# Approximate values from a learned model (not calculations)

ML-DFT (r2SCAN) run on Bi2(SO3)3 [P2_1/c, #14] finished: average LTC at 300 K excluding isotope scattering, from r2SCAN Boltzmann transport calculations = 0.87 W/(m K)
ML-DFT (r2SCAN) run on MgGa2SnP4 [I-42m, #121] finished: average LTC at 300 K excluding isotope scattering, from r2SCAN Boltzmann transport calculations = 31.7 W/(m K)
ML-DFT (r2SCAN) run on BaLa2MgS5 [I4/mcm] finished: average LTC at 300 K excluding isotope scattering, from r2SCAN Boltzmann transport calculations = 1.35 W/(m K)
ML-DFT (r2SCAN) run on ThIn3NiS5 [P1, #1], calculated at 300 K finished: κ_L (isotopically pure) = 0.66 W/(m K)
ML-DFT (r2SCAN) run on Lu2Si2O7 [P-1] finished: average LTC at 300 K excluding isotope scattering, from r2SCAN Boltzmann transport calculations = 2.25 W/(m K)
ML-DFT (r2SCAN) run on KAsP [C2, #5], calculated at 300 K finished: κ_L (isotopically pure) = 0.89 W/(m K)
ML-DFT (r2SCAN) run on Ag5ScF8 [C2, #5], calculated at 300 K finished: κ_L (isotopically pure) = 0.61 W/(m K)
ML-r²SCAN+rVV10 run on Eu2Ge2Se5 [P2_1/c, #14], temperature: 300 finished: average LTC at 300 K excluding isotope scattering, from r2SCAN Boltzmann transport calculations = 0.91 W/(m K)
ML-DFT (r2SCAN) run on SrReO3 [C2/m, #12] finished: average LTC at 300 K excluding isotope scattering, from r2SCAN Boltzmann transport calculations = 4.5 W/(m K)
ML-DFT (r2SCAN) run on Sc13Al2In6As8N15 [P1, #1], temperature: 300 finished: average LTC at 300 K excluding isotope scattering, from r2SCAN Boltzmann transport calculations = 4.9 W/(m K)
ML-DFT (r2SCAN) run on PbPtS3 [Pnma, #62], temperature: 300 finished: average LTC at 300 K excluding isotope scattering, from r2SCAN Boltzmann transport calculations = 3.5 W/(m K)
ML-DFT (r2SCAN) run on C5H9N9O2S [P-1, #2] finished: average LTC at 300 K excluding isotope scattering, from r2SCAN Boltzmann transport calculations = 1.87 W/(m K)
ML-DFT (r2SCAN) run on Zn2HfGeP4 [I-42m, #121] finished: average LTC at 300 K excluding isotope scattering, from r2SCAN Boltzmann transport calculations = 16.2 W/(m K)
ML-r²SCAN+rVV10 run on Gd(SH)S [Pm, #6], calculated at 300 K finished: κ_L (isotopically pure) = 4.7 W/(m K)
ML-r²SCAN+rVV10 run on Cs2SnP2Se6 [P-1, #2], calculated at 300 K finished: κ_L (isotopically pure) = 0.37 W/(m K)
ML-DFT (r2SCAN) run on RbGa2Al5O2N6 [I-4m2, #119], calculated at 300 K finished: κ_L (isotopically pure) = 27.0 W/(m K)